Machine-learning estimates, not calculations

Compound, Symmetry, Case, Method, Remark, Result
bixbyite In2O3, Ia-3, pair made of indium-site silicon and indium-site silver, ML-HSE, -, Eb (energy released on pairing) for Ag(In) (q = +1) + Si(In) (q = +1) → (Ag(In)–Si(In)) (q = +2) 0.51 eV
ferroelectric orthorhombic HfO2, -, pair made of hafnium-site potassium and hafnium-site indium, ML-estimated HSE, shallow levels aren't counted, E(-2/-4) - E_VBM 2.06 eV
AlN, -, pair made of an aluminum monovacancy and aluminum-site manganese, surrogate HSE, shallow levels aren't counted, E(0/-1) - E_VBM 1.92 eV
α-quartz SiO2, -, pair made of a carbon interstitial and silicon-site hafnium, ML-estimated HSE, -, Eb (energy released on pairing) for Hf(Si) (q = 0) + C(i) (q = 0) → (Hf(Si)–C(i)) (q = 0) 0.7 eV
SiC, P63mc, "interstitial titanium diffusion, 4H, charge state +4", ML-predicted r²SCAN, -, migration barrier 2.43 eV
diamond (C), -, pair made of a beryllium interstitial and substitutional titanium, ML-HSE, shallow levels aren't counted, E(+2/+1) - E_VBM 0.38 eV
BAs, F-43m, "interstitial ruthenium diffusion, zinc-blende, charge state +2", surrogate HSE, -, migration barrier 2.7 eV
beta-Ga2O3, C2/m, Mo on Ga's site next to interstitial Be, estimated HSE, -, Eb (energy released on pairing) for Mo(Ga) (q = +1) + Be(i) (q = +2) → (Mo(Ga)–Be(i)) (q = +3) -0.71 eV